Neural-network predictions for materials that may not exist:

We ran ML-GGA-PBEsol on HfSi2O6 (space group P-31m) (remark: without LO-TO splitting) and found that its highest Γ-point phonon frequency is 842 cm-1. When amorphous Cr83P17 oxide is calculated with ML-r²SCAN (remark: a learned potential made the glass), the static relative permittivity is 10.2. When Fd-3m YRh2(110) on F-43m BN(110) is calculated with ML-r2SCAN+rVV10 (remark: this method failed a lab check), the ideal work of separation (W_sep) is 1.98 J m-2. When O vacancy in TaFeO4 (space group P-4m2) (in the growth that favours it most) is calculated with ML-r2SCAN with HSE06 band edges (remark: further charges may be stable), the energy of defect formation with the Fermi level at the gap centre is 0.08 eV. We ran ML-r²SCAN on Bi7MnV8O32 (space group P1) and found that its predicted energy gap is 1.36 eV. When RbOH·H2O (space group Amm2) is calculated with ML-r²SCAN, the effective hole mass is 6.0 m0. When Hf-Y-O glass (cation ratio Hf:Y = 58:42) is calculated with ML-r2SCAN+rVV10 (remark: a learned potential made the glass), the E_form is -3.77 eV atom⁻¹. When Al40.8Zr3.1O33.7N22.4 glass is calculated with ML-r2SCAN with HSE06's shift (remark: a learned potential made the glass; this method failed a lab check), the predicted Tauc optical gap is 4.18 eV. When BaGeO3(001) [P212121] contacted by Zr3Te(110) [I-4], lattice match 2 is calculated with ML-r2SCAN+rVV10 with HSE06 band edges (remark: this method failed a lab check), the n-SBH is 0.28 eV. When K7LiSn8O12 (space group P1) is calculated with ML-r²SCAN, the optical dielectric constant calculated with r2SCAN is 4.30. When Ac3In5HfO14 (space group P321) is calculated with ML-r²SCAN (remark: without LO-TO splitting), the highest Γ-point phonon frequency is 679 cm-1. When amorphous Al66Hf30W4 oxide is calculated with ML-r2SCAN+rVV10 (remark: a learned potential made the glass), the E_form is -3.33 eV atom⁻¹. When C13H8N2OTe (space group C2) is calculated with ML-HSE, the predicted energy gap is 2.45 eV. When La6Mg5In(010) surface (space group Cmmm) is calculated with ML-r²SCAN, the specific surface energy is 0.83 J m-2. We ran ML-HSE on Sr4BiWNO4F6 (space group C2/c) and found that its electronic dielectric constant is 3.15. When amorphous La56N25H19 at 2.465 g/cm³ is calculated with ML-r2SCAN+rVV10 (remark: a learned potential made the glass), the E_form is -0.81 eV atom⁻¹. We ran ML-r²SCAN on cobalt-iron-calcium glass (56 at.% Co, 25 at.% Fe and 19 at.% Ca) (remark: a learned potential made the glass; the modulus is about 15% above a fully relaxed glass's) and found that its Young modulus is 80 GPa. We ran ML-r²SCAN on the (013) surface of NaSr5GeSe5 (space group Amm2) and found that its specific surface energy is 0.41 J m-2. We ran ML-r²SCAN on the Ti_Mo + Mo_Ti antisite pair in Ti3Mo (space group Fm-3m) (charge: 0) and found that its formation energy of a pair of neighbouring anti-site defects is -0.12 eV. We ran ML-r2SCAN+rVV10 with HSE06 band edges on Ag(001) on MgF2(101) (rutile structure) and found that its n-SBH is 2.90 eV. We ran ML-HSE on NdTbGaAlS6 (space group P21) (remark: without LO-TO splitting) and found that its highest Γ-point phonon frequency is 427 cm-1. When LaCoGaP2 (space group P4/nmm) is calculated with ML-HSE, the predicted energy gap is 0.00 eV. When K12MnAs4Pd(0001) surface (space group R-3m) is calculated with ML-GGA-PBEsol, the specific surface energy is 0.13 J m-2. We ran ML-r2SCAN+rVV10 on Pb27TiSn8Te36 (space group Pmm2) and found that its predicted energy gap is 0.27 eV. We ran ML-r²SCAN on Mg2Al8Ir3Rh3 (space group Cmcm) and found that its predicted energy gap is 0.00 eV. We ran ML-r2SCAN+rVV10 on monolayer GeS on Pb(100) and found that its rigid work of separation is 0.42 J m-2. We ran ML-r2SCAN+U on BaNi3O6(010) surface (space group C2/m) (from the bulk band edges) and found that its IP is 5.35 eV. When NiSn4Hg7F24 (space group C2/c) is calculated with ML-GW (G₀W₀@r2SCAN), the predicted energy gap is 2.72 eV. We ran ML-r²SCAN on Sn at infinite dilution in tantalum (Ta) (space group Im-3m) and found that its heat of solution ΔH_sol from the pure element is -0.36 eV. We ran ML-r²SCAN on arsenic-antimony-phosphorus-sulfur glass (15 at.% As, 46 at.% Sb, 10 at.% P and 29 at.% S) (remark: a learned potential made the glass) and found that its static relative permittivity is 28.7. When ordered SnSe0.5S0.5(-111) surface (space group P1) (from the bulk band edges) is calculated with ML-r2SCAN+rVV10, the IP is 4.90 eV. When C22H34Al2N2(010) surface (space group P-1) is calculated with ML-r2SCAN+rVV10, the IP is 4.16 eV.